Predictions of a model fitted to DFT:

We ran ML-r²SCAN on BiCuGe2Se6 (space group C2/c) and found that its hole mass is 1.18 m_e. We ran ML-r²SCAN+rVV10 on ZrNi$_3$(10$\bar{1}$1) [P6$_3$/mmc]/CuI(10$\bar{1}$0) [P6$_3$mc] (remark: this method failed a lab check) and found that its work of separation is 1.79 J/m². When GeO (space group R3m) is calculated with ML-r²SCAN+rVV10, the mean electron mass is 0.49 m_e. We ran ML-RPBE on the (101) facet of CuLa$_3$O (space group Imma) and found that its adsorption energy of H by RPBE is -0.71 eV. We ran an ML model of the study of adsorption in HSE06+D4 (starting from r²SCAN+rVV10's structures) on the (001) facet of CuP$_2$Sn (space group I$\bar{4}$2d) and found that its adsorption energy of S by HSE06+D4 is -0.70 eV. When a film of Ni(001) on orthorhombic perovskite-type YAlO$_3$(100) is calculated with ML-r²SCAN+rVV10 with HSE06 band edges, the electron barrier is 3.29 eV. When amorphous Co$_{79}$Nb$_{17}$Mo$_4$ is calculated with ML-r²SCAN (remark: a learned potential made the glass), the formation energy is 0.11 eV/atom. We ran ML-r²SCAN on Al at infinite dilution in Ni (space group P6$_3$/mmc) and found that its heat of solution from its element is -1.49 eV. We ran ML-r²SCAN+rVV10 on Sr5As2S2 (space group Cm) and found that its shear modulus is 22.2 GPa. We ran ML-r²SCAN on the (21$\bar{3}$0) facet of CdMgPd (space group P6$_3$/mmc) and found that its work function is 4.03 eV. We ran ML-r²SCAN on amorphous Se$_{35}$Ge$_{34}$Te$_{31}$ (remark: a learned potential made the glass) and found that its static dielectric constant is 15.4. When the (01$\bar{1}$3) facet of In$_2$OTi$_2$ (space group P$\bar{3}$m1) is calculated with ML-RPBE, the adsorption energy of H by RPBE is -0.35 eV.